Neural-network predictions for known or invented materials (not simulated directly)

When Hf18.3Zr12.2Al3.4O66.1 glass is calculated with ML-r2SCAN+rVV10 (remark: a learned potential made the glass), the formation energy is -3.66 eV per atom.
When Si17.5P10.4B4.5O67.6 glass is calculated with ML-r2SCAN+rVV10 (remark: a learned potential made the glass), the formation energy is -2.67 eV per atom.
We ran ML-r2SCAN+rVV10 on GeSiTeS glass (atomic ratio Ge:Si:Te:S = 23:15:18:44) (remark: a learned potential made the glass) and found that its formation energy is -0.33 eV per atom.
We ran ML-r2SCAN+rVV10 on amorphous Ge11As13S25Se51 (remark: a learned potential made the glass) and found that its formation energy is -0.07 eV per atom.